Within ML-HSE06 hybrid DFT, amorphous Si54Y35La11 oxynitride with 36% N (remark: a learned potential made the glass) is found to have a predicted energy gap including band tails of 4.31 eV.
Within ML-r2SCAN+rVV10, the calcium–tin anti-site defect pair in CaSn2Te4 (No. 63) (charge: 0) is found to have an antisite pair formation energy (nearby sites) of 0.04 eV.
Within ML-r2SCAN meta-GGA, ZnSiAgPd (Fmmm) is found to have a bulk modulus K of 124 GPa.
Within ML-r2SCAN meta-GGA, ScCoC2 (No. 38) (remark: without LO-TO splitting) is found to have a top zone-centre optical mode of 1293 cm⁻¹.
Within ML-r2SCAN meta-GGA, the (01-12) surface of gallium(III) sulfide (Ga2S3) (No. 167) (from the bulk band edges) is found to have a VBM depth below vacuum of 6.37 eV.
Sr2SnBi4 (No. 115) was studied in ML-r2SCAN+rVV10, where its predicted bandgap energy equals 0.00 eV.
Within ML-r2SCAN+U, MnHPO3 (No. 14) is found to have an average electron effective mass of 4.3 m_0.
A Sr dopant on an In site in indium antimonide (InSb) (No. 186) was studied in an ML model of the study of a defect (r2SCAN+rVV10, against HSE06's band edges) (remark: further charges may be stable), where its mid-gap defect formation energy in the most favourable chemical-potential limit equals 1.84 eV.
Within ML-r2SCAN+rVV10 with HSE06 band edges, the Ge(110) [Fd-3m]/ZrMo2O8(001) [C2/c] heterojunction is found to have a ΔEv (Ge relative to ZrMo2O8) of 3.89 eV.
Within ML-r2SCAN+rVV10 with HSE06 band edges, a CoB(001) [Pnma] contact on BaSe3(100) [P-421m] (remark: this method failed a lab check) is found to have a barrier height ΦBn of 1.13 eV.
amorphous Ge0.4As0.16Se0.11S0.33 was studied in ML-r2SCAN+rVV10 (remark: a learned potential made the glass), where its Young's modulus equals 32.3 GPa.
The (211) surface of Si5Pt4 (No. 139) was studied in ML-r2SCAN meta-GGA, where its vacuum work function equals 4.82 eV.
Ta2ReAl3 (P63/mmc) was studied in ML-r2SCAN meta-GGA, where its ΔEf equals -0.38 eV atom⁻¹.
Within ML-r2SCAN with HSE06 band edges, a vacancy on the H sublattice in C24H23BrO3 (No. 1) (remark: further charges may be stable) is found to have a charge-state transition level (+1/0) referenced to the VBM of 1.01 eV.
Li3NbO3 (C2/m) was studied in ML-r2SCAN meta-GGA, where its bulk modulus K equals 113 GPa.
Within ML-r2SCAN with HSE06 band edges, a ZrB2/Si(111) Schottky contact, with Ga segregation (remark: this method failed a lab check) is found to have a barrier height ΦBn of 0.53 eV.
VAl15Bi8As8 (No. 5) was studied in ML-r2SCAN+rVV10, where its ΔEf equals -0.21 eV atom⁻¹.
Ba2HgF6 (P-3m1) was studied in ML-r2SCAN meta-GGA, where its static relative permittivity equals 14.4.
Interstitial O in Ba5Ge3O11 (P-1) was studied in ML-r2SCAN with HSE06 band edges (remark: further charges may be stable), where its charge-state transition level (+1/0) referenced to the VBM equals 0.91 eV.
A native Ba interstitial in BaCu2Hg2Bi2P4 (No. 7) (in the growth environment that most promotes this defect) was studied in ML-r2SCAN+rVV10 with HSE06 band edges (remark: further charges may be stable), where its defect formation energy with EF halfway between the VBM and CBM equals 3.72 eV.
Ca3AsN(100) [Pnma] grown on BaTe(100) [Fm-3m], lattice match 2 was studied in ML-r2SCAN+rVV10 (remark: this method failed a lab check), where its W_sep equals 0.60 J/m2.
amorphous Ti0.5Sn0.47Si0.03O2 was studied in ML-r2SCAN+rVV10 (remark: a learned potential made the glass), where its density ρ equals 5.20 g/cm³.
The (0001) surface of BaLaGe6 (No. 187) was studied in ML-r2SCAN meta-GGA, where its vacuum work function equals 3.08 eV.
Within ML-r2SCAN meta-GGA, the Ca impurity in Al at T = 650 K is found to have an intergranular segregation free energy of -1.08 eV.
Within ML-r2SCAN+rVV10, amorphous Si0.49B0.42P0.09O1.835 (remark: a learned potential made the glass) is found to have a density ρ of 2.09 g/cm³.
amorphous As42Al33Mg25 oxide was studied in ML-r2SCAN meta-GGA (remark: a learned potential made the glass), where its predicted energy gap including band tails equals 3.56 eV.
amorphous Ge0.2Si0.09Sb0.19Se0.52 was studied in ML-HSE06 hybrid DFT (remark: a learned potential made the glass), where its predicted E_gap (excl. tail states) equals 1.87 eV.
Within ML-G0W0 with spin-orbit coupling, lithium metavanadate (LiVO3) (No. 148) is found to have a predicted bandgap energy of 4.27 eV.
a Ti2O(01-11) [P-3m1] contact on PbSe(110) [Fm-3m] was studied in ML-r2SCAN+rVV10 with HSE06 band edges (remark: this method failed a lab check), where its barrier height ΦBn equals -0.36 eV.
W2MoSe4S2 (No. 156) was studied in ML-r2SCAN+rVV10, where its predicted bandgap energy equals 0.70 eV.
The (001) surface of BaMg4Al (No. 51) was studied in ML-r2SCAN+rVV10, where its vacuum work function equals 2.55 eV.
Within an ML model of the study of adsorption in HSE06 (starting from r2SCAN's structures), the (112) surface of Si2CoSb (No. 139) is found to have a hybrid-DFT (HSE06) adsorption energy for *N of -0.20 eV.